Q: What does ML-r2SCAN+rVV10 with HSE06 band edges give for Fm-3m SrF2(110) on R-3c NdAlO3(10-14) (remark: 4f levels left out)?
A: The ΔEv (film relative to the substrate) is -2.88 eV.

Task: estimate the ML-r2SCAN result for amorphous tantalum silicon oxynitride (Si/(Ta+Si) = 0.35, N/(N+O) = 0.25) (remark: a learned potential made the glass).
Answer: predicted band gap including tail states 2.60 eV

Task: estimate the ML-r2SCAN result for ZrCa2O4 (Pnma, no. 62).
Answer: high-frequency relative permittivity 3.44

Task: estimate the ML-r2SCAN+rVV10 result for a Ni3Ge(110)/VB(010) stack (remark: this method failed a lab check).
Answer: ideal work of separation 5.62 J m⁻²